Formula	Theory	Electron barrier [eV]
Y2SiO5(−111) with an Al3Sc(111) overlayer	ML-r2SCAN+rVV10 with HSE06 band edges	2.32
SnO(001) with a V(110) overlayer	ML-r2SCAN+rVV10 with HSE06 band edges	-0.15
Os(0001) on LaPO4(001) (monazite structure)	ML-r2SCAN+rVV10 with HSE06 band edges	3.53
SnO(001) with a Rh(111) overlayer	ML-r2SCAN+rVV10 with HSE06 band edges	-0.06
La-terminated La2SiO5(010) with an Al(001) overlayer	ML-r2SCAN+rVV10 with HSE06 band edges	1.79
Sn-terminated CaSnO3(010) with an Ir(111) overlayer	ML-r2SCAN+rVV10 with HSE06 band edges	1.80
LaGaO3(100) with a Pt(001) overlayer	ML-r2SCAN+rVV10 with HSE06 band edges	2.70
Sb(0001) on BeAl2O4(100) (olivine structure)	ML-r2SCAN+rVV10 with HSE06 band edges	5.38
diamond-structured C(110) with a Pd(111) overlayer	ML-r2SCAN+rVV10 with HSE06 band edges	3.99
Ag(001) on Ga2O3(010) (β-gallia structure)	ML-r2SCAN+rVV10 with HSE06 band edges	1.41
La(001) on BaF2(111) (fluorite structure)	ML-r2SCAN+rVV10 with HSE06 band edges	1.53
Tl(0001) on KTaO3(110) (cubic perovskite structure)	ML-r2SCAN+rVV10 with HSE06 band edges	-0.53
LaScO3(100) with a Co(0001) overlayer	ML-r2SCAN+rVV10 with HSE06 band edges	2.24
LaOCl(001) with a Cd(0001) overlayer	ML-r2SCAN+rVV10 with HSE06 band edges	1.41
In(101) on YAlO3(010) (orthorhombic perovskite structure)	ML-r2SCAN+rVV10 with HSE06 band edges	3.52
NiAl(110) on ZnO(10−10) (wurtzite structure)	ML-r2SCAN+rVV10 with HSE06 band edges	-0.05
MgF2(101) with a CuZn(110) overlayer	ML-r2SCAN+rVV10 with HSE06 band edges	3.25
LiGaO2(010) with an Au(001) overlayer	ML-r2SCAN+rVV10 with HSE06 band edges	2.20
Sb(0001) on Zr-ended SrZrO3(010) (orthorhombic perovskite structure)	ML-r2SCAN+rVV10 with HSE06 band edges	2.88
rutile-structured GeO2(101) with a CoAl(110) overlayer	ML-r2SCAN+rVV10 with HSE06 band edges	0.49
CaSnO3(001) with a CuZn(110) overlayer	ML-r2SCAN+rVV10 with HSE06 band edges	0.75
polar orthorhombic hafnia-structured ZrO2(110) with a Rh(001) overlayer	ML-r2SCAN+rVV10 with HSE06 band edges	2.59
BaF2(111) with a Bi(0001) overlayer	ML-r2SCAN+rVV10 with HSE06 band edges	3.86
CdF2(110) with an AgMg(110) overlayer	ML-r2SCAN+rVV10 with HSE06 band edges	0.05
Sc(0001) on Sc2Si2O7(110) (thortveitite structure)	ML-r2SCAN+rVV10 with HSE06 band edges	1.22
In(101) on SnO2(110) (rutile structure)	ML-r2SCAN+rVV10 with HSE06 band edges	-0.49
Li-terminated LiAlO2(101) with a Hf(0001) overlayer	ML-r2SCAN+rVV10 with HSE06 band edges	1.49
Cd(0001) on SrO-ended SrTiO3(001) (cubic perovskite structure)	ML-r2SCAN+rVV10 with HSE06 band edges	1.04
Sr-terminated SrZrO3(010) with a V(110) overlayer	ML-r2SCAN+rVV10 with HSE06 band edges	0.80
corundum-structured In2O3(01−12) with a W(110) overlayer	ML-r2SCAN+rVV10 with HSE06 band edges	-0.62
SnO2(101) with an Au(001) overlayer	ML-r2SCAN+rVV10 with HSE06 band edges	0.11
BeAl2O4(101) with a RuAl(110) overlayer	ML-r2SCAN+rVV10 with HSE06 band edges	4.51